Values estimated by a neural network for materials that may not exist (not simulated directly)

When triclinic SrCaPtAg (space group P-1) is calculated with ML-DFT-r2SCAN, the plasma energy is 3.5 eV.

We ran ML-DFT-r2SCAN on triclinic YMg2CuP3Ru6 (space group P1) and found that its plasma energy is 2.4 eV.

We ran ML-DFT-r2SCAN on triclinic In2Sn3Si2 (space group P-1) and found that its plasma energy is 5.3 eV.

When trigonal ZrNb2C3 (space group P-3m1) is calculated with ML-DFT-r2SCAN, the intraband plasma energy at the r2SCAN level is 5.6 eV.